According to ML-r2SCAN, TaRh3 (space group Pm-3m) (remark: without LO-TO splitting) has a top optical phonon of 216 cm⁻¹.
At the ML-r2SCAN+rVV10 level, Fm3̄m platinum(111)/P4̄3m copper niobium sulfide (100) (remark: this method failed a lab check) shows a work of separation of 1.35 J/m².
At the ML-r2SCAN level, VIrAs (space group Pnma) shows an estimated band gap of 0.00 eV.
According to ML-r2SCAN, MgRh4N4 (space group P42/nmc) has an estimated band gap of 0.00 eV.